Crystal & Functional & Remark & Interfacial work of separation [J/m²] \\
\hline
two-layer Mg2Al2Te5 & ML-r²SCAN+rVV10 & this method failed a lab check & 0.227 \\
two-layer PdPS & ML-r²SCAN+rVV10 & this method failed a lab check & 0.440 \\
two-layer VCl2 & ML-r²SCAN+rVV10 & this method failed a lab check & 0.203 \\
bilayer HgC4N2H4Cl2 & ML-r²SCAN+rVV10 & this method failed a lab check & 0.323 \\
BL Mg3Ge2O5(OH)4 (SG #185) & ML-r²SCAN+rVV10 & this method failed a lab check & 0.348 \\
bilayer Sb2SO6 & ML-r²SCAN+rVV10 & this method failed a lab check & 0.393 \\
two-layer FeP2 & ML-r²SCAN+rVV10 & this method failed a lab check & 0.440 \\
two-layer La2PCl2 & ML-r²SCAN+rVV10 & this method failed a lab check & 0.212 \\